Surrogate-model predictions

When platinum migration by the interstitial mechanism in BeO [P63mc] (wurtzite, charge +2) is calculated with estimated HSE06, the kinetic barrier to long-range diffusion is 1.53 eV.
We ran ML-HSE06 on interstitially diffusing Br carrying total charge +1 in rutile SnO2 and found that its migration barrier is 0.53 eV.
We ran estimated r2SCAN on Si-site N with an adjacent Si vacancy in charge state +3 in SiC [P63mc] (4H) and found that its migration barrier is 6.53 eV.
We ran surrogate r2SCAN on Mo in interstitial configuration carrying total charge 0 in Cu2O [Pn-3m] (cuprite) and found that its energy barrier for diffusion (excluding formation) is 0.83 eV.
We ran estimated HSE06 on Te atom at an interstitial site with charge 0 in ZrSiO4 (zircon-type) and found that its activation energy for migration is 0.36 eV.
When Cr on Zr moving with a neighbouring V_Zr in rock-salt ZrN is calculated with ML-predicted r2SCAN, the migration barrier is 3.68 eV.
When mobile interstitial Fe carrying total charge +3 in α-quartz SiO2 is calculated with ML-predicted r2SCAN, the migration energy is 0.21 eV.
We ran estimated HSE06 on interstitial Mo, q = +1 in Y3Al5O12 (garnet) and found that its migration barrier is 1.06 eV.
We ran ML-estimated r2SCAN on Cu migration by the vacancy mechanism in NiSi2 [Fm-3m] (fluorite-type, on Si's site, paired with a vacancy of Si) and found that its hopping barrier for long-range diffusion is 1.76 eV.
When S on interstitial sites [0] in monoclinic ZrO2 is calculated with surrogate r2SCAN, the migration enthalpy is 1.88 eV.
We ran surrogate r2SCAN on Cr atom at an interstitial site carrying total charge 0 in C [Fd-3m] (diamond-cubic) and found that its diffusion barrier is 2.64 eV.
When Cr atom at an interstitial site in the +2 charge state in rock-salt MgO is calculated with surrogate r2SCAN, the activation energy for migration is 0.65 eV.
We ran surrogate r2SCAN on Se in interstitial configuration [-2] in In0.5Ga0.5As, with In and Ga in alternate (001) planes (the real alloy is mostly random) and found that its diffusion barrier is 0.86 eV.
We ran ML-r2SCAN on the -1 state of interstitially diffusing C in zinc-blende AlAs and found that its energy barrier for diffusion (excluding formation) is 0.97 eV.
When diffusing As interstitials with charge +3 in wurtzite AlN is calculated with ML-r2SCAN, the migration barrier is 1.64 eV.
When the +3 state of interstitial Co atoms in GaP (zinc-blende) is calculated with ML-estimated r2SCAN, the migration energy is 1.31 eV.
When Cl on Ti moving with a neighbouring V_Ti in TiN [Fm-3m] (rock-salt) is calculated with ML-estimated r2SCAN, the migration barrier is 3.85 eV.
When Ni_Al bound to a nearest-neighbour Al vacancy in Al [Fm-3m] (fcc) is calculated with estimated r2SCAN, the hopping barrier for long-range diffusion is 0.96 eV.
When interstitially diffusing Mn [+4] in Sc2O3 [Ia-3] (bixbyite) is calculated with estimated r2SCAN, the migration barrier is 1.84 eV.
When the 0 state of Ni interstitial in ZnO [P63mc] (wurtzite) is calculated with surrogate r2SCAN, the migration barrier is 0.7 eV.
When the interstitial Fe atom [0] in zinc-blende ZnTe is calculated with estimated HSE06, the migration barrier is 0.53 eV.
When substitutional Cu on the C sublattice diffusing with a C vacancy in rock-salt TiC is calculated with surrogate r2SCAN, the kinetic barrier to long-range diffusion is 4.54 eV.
When B_Ti + V_Ti complex in TiSi2 [Fddd] (C54) is calculated with estimated r2SCAN, the migration barrier is 3.21 eV.
We ran surrogate r2SCAN on Ta(i) with charge +2 in BAs (zinc-blende) and found that its diffusion barrier is 2.82 eV.
We ran ML-HSE06 on interstitial As atoms carrying total charge +1 in TiO2 (anatase) and found that its migration energy is 1.11 eV.
We ran ML-predicted r2SCAN on mobile interstitial Mn carrying total charge +3 in Si (diamond-cubic) and found that its migration barrier is 0.96 eV.
We ran ML-predicted HSE06 on mobile interstitial Br [+1] in LaAlO3 (rhombohedral) and found that its kinetic barrier to long-range diffusion is 1.62 eV.
When C interstitial carrying total charge 0 in HfO2 (polar orthorhombic) is calculated with estimated r2SCAN, the activation energy for migration is 1.28 eV.
We ran surrogate HSE06 on Ta atom at an interstitial site with charge +1 in GaAs (zinc-blende) and found that its rate-limiting migration barrier is 1.6 eV.
We ran ML-r2SCAN on La hopping via vacancies in Au [Fm-3m] (fcc, on Au's site, paired with a vacancy of Au) and found that its rate-limiting migration barrier is 1.6 eV.
We ran ML-r2SCAN on the interstitial Ru atom with charge 0 in zinc-blende ZnS and found that its migration barrier is 0.97 eV.
We ran estimated r2SCAN on silicon migration by the vacancy mechanism in CdTe [F-43m] (zinc-blende, on Cd's site, paired with a vacancy of Cd, charge 0) and found that its migration barrier is 1.72 eV.